Approximate values from a learned model for possibly hypothetical materials (not first-principles results):

## ZrMoTeO8 in C2/c
ML-HSE results
predicted band gap: 4.1 eV

## Ag4KF10 in I4/m
ML-HSE results
predicted band gap: 0.7 eV

## MgCd3TeS3 in P3m1
ML-GW (G0W0@r2SCAN) results
predicted band gap: 1.5 eV

## Rb3NaCu2P2 in Pm
ML-HSE results
predicted band gap: 1.6 eV

## Ba24 O64 Pa1 V15 in R3m
ML-HSE results
predicted band gap: 4.7 eV

## FrCa8Ga9Ta2Si6TeO42 in C2
ML-HSE results
predicted band gap: 5.0 eV

## H3 Li1 Pd1 in R-3c
ML-HSE results
predicted band gap: 0.0 eV

## Ag2 Ge1 Mn2 S6 in Cc
ML-HSE results
predicted band gap: 1.1 eV